Machine-learning estimates, not calculations

With ML-predicted HSE, we obtain for a B substitutional on Hf neighboring a N substitutional on O in ferroelectric orthorhombic HfO$_{2}$ a pairing energy (isolated defects minus complex) for $\mathrm{B_{Hf}}^{0}$ + $\mathrm{N_{O}}^{+4}$ ⇌ ($\mathrm{B_{Hf}}$-$\mathrm{N_{O}}$)$^{+4}$ of 4.33 eV.
With surrogate HSE, we obtain for a Cl substitutional on Si neighboring a vacant C site in 4H-SiC a pairing energy (isolated defects minus complex) for $\mathrm{Cl_{Si}}^{0}$ + $\mathrm{Va_{C}}^{0}$ ⇌ ($\mathrm{Cl_{Si}}$-$\mathrm{Va_{C}}$)$^{0}$ of 3.89 eV.
With ML-predicted r²SCAN, we obtain for $\mathrm{F_{i}}$ migration in θ-Al$_{2}$O$_{3}$ (singly positive) a migration barrier of 1.33 eV.
Calculations on a Cl substitutional on N neighboring a Se substitutional on N in AlN with ML-estimated HSE yield a pairing energy (isolated defects minus complex) for p-type limit, E$_{F}$ = E$_{v}$ of -0.93 eV.